Predictions of a model fitted to DFT for known or invented materials (not first-principles results)

cubic ZnS(110) covered by orthorhombic RuP$_2$(010) by ML-r2SCAN+rVV10 with HSE06 band edges => valence offset (film less substrate) 0.7 eV
AgGa2O3(OH) (space group Pmn21) by ML-r²SCAN => static dielectric constant 12
Hf$_3$Co$_2$Sn$_4$ (space group No. 67) by ML-r²SCAN => shear modulus 60 GPa
In$_2$Cu (space group No. 62), (210) facet by ML-RPBE => adsorption energy of H by RPBE 0.3 eV
Li$_5$Nb$_{18}$O$_{15}$ (space group No. 12) by ML-r²SCAN => bulk modulus 196 GPa
Si$_3$As$_2$S$_3$ (space group No. 136) by ML-r²SCAN => bulk modulus 23 GPa
In0.125Al0.875As/InP on GaAs(001) by ML-HSE06+SOC (remark: this method failed a lab check) => electron barrier from the first layer into the second -0.3 eV
Pnma MoO3(100) on I4/mmm SrO2(001) by ML-r2SCAN+rVV10 with HSE06 band edges => valence offset (film less substrate) -1.8 eV
amorphous Zr46Fe34Ta20 oxide by ML-r2SCAN+rVV10 (remark: a learned potential made the glass) => formation energy -3.1 eV/atom
Sc$_2$TaIn$_3$ (space group No. 65) by ML-r²SCAN => plasma frequency 3.7 eV
non-crystalline Al$_{29}$Se$_{71}$ by ML-r²SCAN (remark: a learned potential made the glass) => static dielectric constant 9
MgZnSnSe$_4$ (space group No. 5), at 300 kelvin by ML-r2SCAN+rVV10 => isotopically pure lattice thermal conductivity 5 W/(m K)
Tl on amorphous Al2O3 with 2 O/nm² between them by ML-r²SCAN (remark: a learned potential made the glass) => unrelaxed work of separation 1.4 J/m²
ScMg$_2$ZnIn$_4$ (space group No. 166) by ML-r²SCAN => plasma frequency 5.6 eV
Hf$_2$AgGa (space group No. 225), (100) facet by ML-RPBE => adsorption energy of O by RPBE -2.6 eV
OsO2 on AlN(10-10) by ML-r²SCAN => interface energy -1.0 J/m²